# Predictions of a model fitted to DFT for materials that may not exist (not calculations)

ML-r2SCAN+U+rVV10 gives MoReFe7Ti3FrO22 (120) in Pna21 an E_surf of 1.1 J/m2.
ML-r²SCAN predicts that the (010) face of Cu2ZnSnSe4 (CZTSe) in P-1 has an E_surf of 0.3 J/m2.
ML-GGA-PBEsol predicts that the (211) surface of PtAlSi in P42/mmc has an E_surf of 1.5 J/m2.
ML-r²SCAN gives Sn12Mn3Ta (101) in I4/mmm an E_surf of 0.6 J/m2.
ML-r²SCAN predicts that the (100) surface of LiCdInS3 in Cm has an E_surf of 0.6 J/m2.
ML-r²SCAN gives the (31-1) surface of Rh4InAs3 in Pm an E_surf of 1.2 J/m2.
ML-r²SCAN predicts that PtNb36Si23 (102) in Pmm2 has an E_surf of 2.4 J/m2.
ML-r²SCAN predicts that Al4CaSiN6 (101) in P21 has an E_surf of 1.9 J/m2.
ML-r²SCAN predicts that Pd4GdBaSi4 (001) in Cmmm has an E_surf of 1.0 J/m2.
ML-r²SCAN predicts that the (110) surface of La2CoRhGe2 in P-4m2 has an E_surf of 1.0 J/m2.
ML-r²SCAN gives ZnRu3 (100) in Fm-3m an E_surf of 2.4 J/m2.
ML-r²SCAN predicts that the (011) surface of Sn4Si in P2/m has an E_surf of 0.7 J/m2.
ML-r²SCAN predicts that the (041) surface of SrSm10In4Ga2Ir4 in Cmmm has an E_surf of 1.0 J/m2.
ML-r²SCAN gives CuPtY (210) in Pnma an E_surf of 1.2 J/m2.
ML-r²SCAN predicts that RbCO2F (11-1) in P21/c has an E_surf of 0.2 J/m2.
ML-r2SCAN+rVV10 predicts that La2CaTe4 (110) in Cc has an E_surf of 0.7 J/m2.
ML-r²SCAN gives AlFeAg2O4 (01-11) in P-3m1 an E_surf of 1.1 J/m2.
ML-r²SCAN predicts that the (101) surface of YLaGa in Pnma has an E_surf of 1.0 J/m2.
ML-r²SCAN predicts that AgZrHf (001) in I4mm has an E_surf of 1.5 J/m2.
ML-r²SCAN predicts that Zn3Au2Cu (101) in P4/mmm has an E_surf of 1.1 J/m2.
ML-r²SCAN predicts that AlY2C (041) in Cmcm has an E_surf of 1.1 J/m2.
ML-r²SCAN predicts that V5MnN3 (11-1) in Cm has an E_surf of 2.3 J/m2.
ML-r²SCAN gives Zr24Mg21Y12N7O8 (11-2) in Cm an E_surf of 1.3 J/m2.
ML-r²SCAN predicts that Al15Ru7Ti8 (010) in Imm2 has an E_surf of 2.1 J/m2.